# Predictions of a model fitted to DFT for real and hypothetical materials (not calculations)

ML-r2SCAN with HSE06's shift gives amorphous Si41Y35Al24 oxide (remark: a learned potential made the glass; this method failed a lab check) a predicted Tauc-plot optical bandgap of 6.31 eV.